Crystal	Symmetry	System	Method	Remark	Result
W(110)/monolayer arsenene	-	-	ML-r2SCAN+rVV10	-	unrelaxed work of separation 2.21 J/m²
P1 S1 Sc1 Se3	P-1	F incorporated on the Se sublattice (FSe)	ML-r2SCAN+rVV10 with HSE06 band edges	further charges may be stable	transition level above valence band (+1/0) 0.88 eV
a-Mg0.41La0.25Ge0.18Al0.16Ox	-	-	ML-r2SCAN	a learned potential made the glass	static dielectric constant 13.6
ZnBeTe2	Pmn21	Li on Be's site	ML-HSE06	further charges may be stable	transition level above valence band (0/-1) 0.03 eV
tetragonal double perovskite Sr2GaSbO6	-	Mg incorporated on the Sr sublattice (MgSr)	ML-DD-RSH-CAM	further charges may be stable	transition level above valence band (+1/0) 1.29 eV
Ca3 Ga1 In2 Sr3	P-62m	-	ML-r2SCAN	-	plasma frequency 2.33 eV
Ag1 Br6 Fr2 La1	Fm-3m	-	ML-r2SCAN+U	-	mean electron effective mass 4.5 m_e
PbHf7Se16	P2	-	ML-r2SCAN+rVV10	-	shear modulus 19.8 GPa
Cd1 Se3 Zn2	#9	K dopant on a Zn site	an ML model of the study of a defect (r2SCAN+rVV10, against HSE06's band edges, with one trapped carrier's self-interaction removed)	further charges may be stable	defect's formation energy in mid-gap, under the growth that favours it 1.93 eV
Li4 Mo3 O8	C2	T = 300 K	ML-r2SCAN+U	-	isotopically pure lattice thermal conductivity 5.0 W/(m K)
a-Zr-Y-La-O-N (cation ratio Zr:Y:La = 65:25:10, N/(N+O) = 0.11)	-	-	ML-r2SCAN+rVV10	a learned potential made the glass	Young's modulus 125 GPa
ZnGa8Al6	P-3	-	ML-r2SCAN	-	plasma frequency 6.88 eV
I41/a SrZnF4(001) on P42/nmc ZrO2(100), fit 2	-	-	ML-r2SCAN+rVV10 with HSE06 band edges	-	valence offset (film less substrate) -2.53 eV
Cs1 H2 I3 O9	P1	vacancy on the H sublattice (VH)	ML-r2SCAN with HSE06 band edges	further charges may be stable	transition level above valence band (0/-1) 1.26 eV
Hf1 O6 Sb1 Y1	P-31c	-	ML-HSE06 with spin-orbit coupling where it matters, over all directions	-	mean electron effective mass 0.63 m_e
C14H12BrNO2	Pc	(111)-oriented surface	ML-r2SCAN+rVV10	-	ionization energy 5.55 eV
a-Al-Si-Ge-Hf-O-N (cation ratio Al:Si:Ge:Hf = 67:14:11:8, N/(N+O) = 0.48)	-	-	ML-r2SCAN with HSE06's shift	a learned potential made the glass; this method failed a lab check	predicted Tauc gap 4.22 eV
P42/nmc HfO2(001) on Pna21 ZnCl2(010)	-	-	ML-r2SCAN+rVV10 with HSE06 band edges	-	valence offset (film less substrate) -0.38 eV
Al1 Ba2 Rb1 Te4	Pnma	Pt in an interstitial position (Pt_i)	an ML model of the study of a defect (r2SCAN, against HSE06's band edges)	further charges may be stable	defect's formation energy in mid-gap, under the growth that favours it 1.58 eV
LiPd(10-11) on a Nb3B2(100) substrate	-	-	ML-r2SCAN+rVV10	this method failed a lab check	work of separation 3.35 J/m²
Cu4 Ti3	I4/mmm	Cu and Ti on each other's sites, charge: 0	ML-r2SCAN	-	energy to exchange two nearby atoms 1.70 eV
Pm-3m YbIn(110) on Imma SiB3(110), fit 2	-	-	ML-r2SCAN+rVV10 with HSE06 band edges	this method failed a lab check	electron barrier 0.86 eV
Hf2MoIr12W	P-6m2	-	ML-r2SCAN	-	predicted band gap 0.00 eV
C1 O3 Zn1	R-3c	native O interstitial (O_i), in the growth limit that most favours this defect	ML-r2SCAN with HSE06 band edges	further charges may be stable	formation energy with Fermi level in mid gap 3.72 eV
K1 Li4 Nb1 O5	P-1	Nb-on-Li antisite defect (NbLi)	ML-HSE06	further charges may be stable	transition level above valence band (+1/0) 4.08 eV
Ca1 In2 O4	Cm	-	ML-r2SCAN, quasi-harmonic to first order	-	mean linear thermal expansion at 300 K by r2SCAN 7.8 10⁻⁶/K
Al1 F6 Na3	R-3	-	ML-r2SCAN	-	formation energy -3.41 eV/atom
NbCo2 on AlGaN2(0001)	-	-	ML-r2SCAN	-	interface energy 1.56 J/m²
B2 Cl1 H8 N1 S1	P21/c	-	ML-HSE06	-	predicted band gap 6.79 eV
La1 Pt9 Si2	P4/mmm	-	ML-r2SCAN	-	plasma frequency 3.07 eV
Al6 Ni5 Zn1	Cmmm	(112)-oriented surface	ML-r2SCAN	-	work function 4.64 eV
Fe(110) on YTaO4(−111) (M′-fergusonite structure)	-	-	ML-r2SCAN+rVV10 with HSE06 band edges	-	electron barrier 1.67 eV